# Surrogate-model predictions for real and hypothetical materials

monoclinic Cs2 I7 O4 P1 Pu2 (P21/c) by ML-r2SCAN shifted to the HSE06 gap => refractive index n (λ = 589 nm) 2.07
SrTcH9 (P63/mmc) by ML-r2SCAN shifted to the HSE06 gap => refractive index n (λ = 589 nm) 2.04
rhombohedral F12 Hg1 Pd1 Sn1 Zn1 (R-3) by ML-r2SCAN shifted to the HSE06 gap => refractive index n (λ = 589 nm) 1.72
orthorhombic K2 Na1 P2 Sc1 (Ibam) by ML-r2SCAN+rVV10 shifted to the HSE06 gap => refractive index n (λ = 589 nm) 2.64
monoclinic Cl1 Cs1 H3 O3 P1 (P21/c) by ML-r2SCAN+rVV10 shifted to the HSE06 gap => refractive index n (λ = 589 nm) 1.59
tetragonal ordered Mg0.75Zn0.25S (I-42m) by ML-r2SCAN shifted to the HSE06 gap => refractive index n (λ = 589 nm) 2.11
monoclinic O10 Sr4 U3 (C2) by ML-r2SCAN+U shifted to the HSE06 gap => refractive index n (λ = 589 nm) 2.13
triclinic Al7 C7 Na1 Y2 (P-1) by ML-r2SCAN shifted to the HSE06 gap => refractive index n (λ = 589 nm) 3.31
monoclinic Ba1 La1 Ni1 Se3 (C2/c) by ML-r2SCAN+rVV10 shifted to the HSE06 gap => refractive index n (λ = 589 nm) 2.84
Na4PbPd3F12 (Im-3) by ML-r2SCAN shifted to the HSE06 gap => refractive index n (λ = 589 nm) 1.70
monoclinic C2 Gd1 Li1 N4 (P21/m) by ML-r2SCAN shifted to the HSE06 gap => refractive index n (λ = 589 nm) 2.05
Bi6RaO4(PO4)4 (Imm2) by ML-r2SCAN shifted to the HSE06 gap => refractive index n (λ = 589 nm) 2.03
orthorhombic As3 Ba8 Br4 P1 (Aem2) by ML-r2SCAN+rVV10 shifted to the HSE06 gap => refractive index n (λ = 589 nm) 2.84
orthorhombic In4 Se7 Sn1 (Pmn21) by ML-r2SCAN+rVV10 shifted to the HSE06 gap => refractive index n (λ = 589 nm) 2.93
monoclinic Ca1 Co1 F6 K2 (P2/m) by ML-r2SCAN+U shifted to the HSE06 gap => refractive index n (λ = 589 nm) 1.45
monoclinic Cs1 Se4 Sr1 V1 (P21/m) by ML-r2SCAN+rVV10 shifted to the HSE06 gap => refractive index n (λ = 589 nm) 2.92